Surrogate-model predictions for real and hypothetical materials (not first-principles results):

When a RhTe2 contact to 1L SnS is calculated with ML-r²SCAN+rVV10 with HSE06 band edges (remark: this method failed a lab check), the n-type Schottky barrier is 1.5 eV. When a Ta(111) contact to 1L PdSe2 is calculated with ML-r²SCAN+rVV10 with HSE06 band edges (remark: this method failed a lab check), the n-type Schottky barrier is 1.3 eV. We ran ML-r²SCAN+rVV10 with HSE06 band edges on a Ru(0001) contact to 1L ZrS3 (remark: this method failed a lab check) and found that its n-type Schottky barrier is 0.2 eV. We ran ML-r²SCAN+rVV10 with HSE06 band edges on monolayer PtSe2 on CuZn(110) (remark: this method failed a lab check) and found that its n-type Schottky barrier is 0.9 eV. When a Cd(10-10) contact to 1L PtSe2 is calculated with ML-r²SCAN+rVV10 with HSE06 band edges (remark: this method failed a lab check), the n-type Schottky barrier is 0.7 eV. We ran ML-r²SCAN+rVV10 with HSE06 band edges on a Hf(10-10) contact to 1L h-BN (remark: this method failed a lab check) and found that its n-type Schottky barrier is 1.9 eV. When monolayer HfSe2 on IrTe2 is calculated with ML-r²SCAN+rVV10 with HSE06 band edges (remark: this method failed a lab check), the n-type Schottky barrier is 0.3 eV. We ran ML-r²SCAN+rVV10 with HSE06 band edges on monolayer GaTe on Zr(0001) (remark: this method failed a lab check) and found that its n-type Schottky barrier is 0.8 eV. When a Mo(100) contact to 1L MoS2 is calculated with ML-r²SCAN+rVV10 with HSE06 band edges (remark: this method failed a lab check), the n-type Schottky barrier is 0.8 eV. When monolayer SnSe2 on Ta2Se is calculated with ML-r²SCAN+rVV10 with HSE06 band edges (remark: this method failed a lab check), the n-type Schottky barrier is 0.1 eV. We ran ML-r²SCAN+rVV10 with HSE06 band edges on monolayer BiOI on NiTe2 (remark: this method failed a lab check) and found that its n-type Schottky barrier is -0.1 eV. When a NbN(100) contact to 1L MoSe2 is calculated with ML-r²SCAN+rVV10 with HSE06 band edges (remark: this method failed a lab check), the n-type Schottky barrier is 0.3 eV.